Machine-learning estimates for possibly hypothetical materials

We ran ML-r2SCAN on KH3Cl4 (R-3c, #167) and found that its gap to the next-higher conduction band is 0.90 eV.